Estimates for ideal, clean interfaces

crystal  theory  remark  work of separation [J/m²]
Pnma PtSi(101) grown on I41md TaP(001)  ML-r2SCAN+rVV10  -  4.27
P63/mmc RhTe(10-11) grown on Cmc21 Rb2Se3(110)  ML-r2SCAN+rVV10  this method failed a lab check: work of separation  0.8
P21212 Pd7Se4(100) on I4/mmm TiGa3(001)  ML-r2SCAN+rVV10  -  2.88
P21/c Pd7Se2(001) grown on P42/mnm GeO2(100)  ML-r2SCAN+rVV10  this method failed a lab check: work of separation  0.64
Cc Cu2GeSe3(010) grown on Pm-3m Ca3SnO(110)  ML-r2SCAN+rVV10  -  1.53
Pm-3m ScPt3(110) grown on Fm-3m LaBi(100)  ML-r2SCAN+rVV10  -  2.64
film of Al(111) on B-terminated CuAl2-structured Mo2B(001)  ML-r2SCAN+rVV10  this method has passed no lab check, and failed one on pairs that react  3.18
P-6m2 TaN(10-10) grown on F-43m CdSe(110)  ML-r2SCAN+rVV10  this method failed a lab check: work of separation  0.52
P-6m2 WN(0001) grown on P63/mmc AgCoO2(0001)  ML-r2SCAN+rVV10  this method failed a lab check: work of separation  3.04
Pnma PtGe(001) on I-42m Cu2HgSiTe4(103)  ML-r2SCAN+rVV10  this method failed a lab check: work of separation  1.13
Pm-3n Nb3Sn(111) grown on P-3m1 SnS2(0001)  ML-r2SCAN+rVV10  this method failed a lab check: work of separation  3.42
P4/mmm NbRu(111) grown on P63/mmc Hf2S(0001)  ML-r2SCAN+rVV10  -  4.68